Crystal	Space group	System	Theory	Remark	Result
Al5C4N5Si4	Cmc2_1	-	ML-DD-r2SCANH	-	estimated energy band gap 4.21 eV
InP/Al0.5Ga0.5As0.375Sb0.625 on GaSb(001)	-	-	ML-HSE06 with spin–orbit coupling	this method failed a lab check	valence band step from the second layer to the first layer -0.53 eV
F7K3Te	Cm	-	ML-r2SCAN	-	E_form -2.69 eV per atom
Ce2MgBr7	P-1	-	ML-HSE06	-	electronic dielectric constant 3.66
Hf5Ga3 on a Si (110) substrate	-	-	ML-r2SCAN	-	interfacial energy σ 0.16 J/m²
AsRuTa	F-43m	Ga replacing As	ML-HSE06	further charges may be stable	trap level Et − Ev (-1/0) 0.15 eV
a-S0.41As0.31Ta0.28	-	-	ML-r2SCAN+rVV10	a learned potential made the glass	Young modulus 50.3 GPa
Cl2HLa2N	Ibam	O replacing H	an ML model of the study of a defect (r2SCAN, against HSE06's band edges)	further charges may be stable	defect formation energy E_f (EF at midgap, most favorable chemical potentials) 0.50 eV
MgZrNi4	F-43m	-	ML-r2SCAN	-	electrical resistivity at 300 K 25.7 μΩ cm
Al3Ir2Mn	P4/mmm	-	ML-r2SCAN	-	plasma frequency ωp 3.76 eV
AlBiHgTe(11-20)	R3m	-	ML-r2SCAN	-	adsorption energy E_ads of H at the r2SCAN level 0.22 eV
Ga20O48VY11	C2	-	ML-r2SCAN	-	hole effective mass mp* 39 m₀
amorphous Al6Ge8Ga13Te73	-	-	ML-r2SCAN+D3	a learned potential made the glass	energy of formation -0.09 eV per atom
amorphous Hf52Al19Zr16Si13 oxide	-	-	ML-r2SCAN+rVV10	a learned potential made the glass	Young modulus 136 GPa
Mn2O9P2Sr	C2	-	ML-r2SCAN+U	-	bulk modulus 75 GPa
LiGaO2 (010) with a Mo (110) overlayer	-	-	ML-r2SCAN+rVV10 with HSE06 band edges	-	n-type Schottky barrier 1.04 eV
MgWO4 (−111) with an Ag (111) overlayer	-	-	ML-r2SCAN+rVV10 with HSE06 band edges	-	n-type Schottky barrier 0.63 eV
EuKNb4O10Si	P4mm	-	ML-r2SCAN	-	G-modulus 101 GPa
AlGaP2(101)	P-4m2	-	ML-r2SCAN+rVV10	-	surface formation energy 1.29 J/m²
O5PmScSi	P2_1/c	-	ML-r2SCAN+rVV10	-	hole effective mass mp* 3.24 m₀
Mg7O8Zn	P-4m2	-	ML-HSE06	-	estimated energy band gap 4.93 eV
O4Sc3Se2Y	P-1	-	ML-HSE06	-	electronic dielectric constant 5.47
Hf5Si3 on an InAlP2 (001) substrate	-	-	ML-r2SCAN	-	interfacial energy σ 0.09 J/m²
Au6InSn3Zn2(10-11)	P-31m	-	ML-r2SCAN	-	work function φ 4.44 eV
NiSi2 (111) contact to 1L GeSe	-	-	ML-r2SCAN+rVV10 with HSE06 band edges	this method failed a lab check	n-type Schottky barrier 1.02 eV
Bi2Ga2Cr2O9	Pbam	(041) surface	ML-r2SCAN+U	-	surface formation energy 1.03 J/m²
Ga (010) contact to 1L WSi2N4	-	-	ML-r2SCAN+rVV10 with HSE06 band edges	this method failed a lab check	n-type Schottky barrier 1.43 eV
Mo3Ag on amorphous ZrO2	-	-	ML-r2SCAN	a learned potential made the glass; this method failed a lab check	WF_eff 3.98 eV
As2C29Mn14Ti23	Cmm2	-	ML-r2SCAN	-	bulk modulus 197 GPa
Sn on GaAs(110)	-	-	ML-r2SCAN	-	interfacial energy σ 0.51 J/m²
copper containing dissolved thallium at 700 kelvin	-	-	ML-r2SCAN	-	ΔG_seg (bulk → GB) -0.73 eV
Li5Sb13SiTe15	I4/mmm	-	ML-r2SCAN	-	electrical resistivity at 300 K 68 μΩ cm